Neural-network predictions for possibly hypothetical materials (not calculations).

With ML-r²SCAN, we obtain for Mg4Cu8Ge4OTe15(010) (Cm) a surface formation energy of 0.4 J/m^2.

Calculations on Mg4Li3NaSb4 (P-43m) with ML-r²SCAN+rVV10 yield an estimated energy gap of 1.5 eV.

Calculations on V8Fe2O15 (C2/c) with ML-r²SCAN yield a G of 74 GPa.

Calculations on orthorhombic Ta3N5(001) with an orthorhombic Ca2Si(100) overlayer, fit 2 with ML-r²SCAN+rVV10 with HSE06 band edges yield a valence band lineup (Ca2Si measured from Ta3N5) of 2.1 eV.